Compound; Space group; Case; Functional; Remark; Result
Ti2Be3ZnGe2N8; P-31m, trigonal; -; ML-DFT-r2SCAN; -; modulus of rigidity 134 GPa
amorphous Ga49Si46Ti5 oxide; -; -; ML-r²SCAN+rVV10; a learned potential made the glass; tensile modulus 73 GPa
C6H24B2MoN2; C2/c, monoclinic; -; ML-DFT-HSE06; -; estimated VBM–CBM gap 3.2 eV
TaTlO4; Pna21; -; ML-DFT-HSE06; -; estimated VBM–CBM gap 2.8 eV
niobium metal; -; dilute limit of Ge doping; ML-DFT-r2SCAN; -; impurity solution energy relative to its pure element -1.0 eV
P15H19NS5; P-1, triclinic; -; ML-r²SCAN+rVV10; -; estimated VBM–CBM gap 2.6 eV
SrHf0.5Ge0.5O3/SrSnO3 on KTa0.25Nb0.75O3(001); -; -; an ML model of a dielectric-dependent hybrid with spin–orbit coupling; this method failed a lab check; valence band offset of SrHf0.5Ge0.5O3 with respect to SrSnO3 0.3 eV
KHf3N4; R-3m; -; ML-r²SCAN, quasi-harmonic to first order; -; direction-averaged linear expansion coefficient αL(300 K) computed with the r2SCAN functional 9 ppm/°C